Estimates for ideal, clean interfaces

film of Pm-3m PbTiO3 (100) on I-42m Cu2HgSiTe4 (001)
functional: ML-predicted r2SCAN+rVV10
work of separation W_sep: 0.71 J/m^2

film of P-6m2 TaN (10-11) on P6_3/mmc Pt2B (0001)
functional: ML-predicted r2SCAN+rVV10
work of separation W_sep: 4.64 J/m^2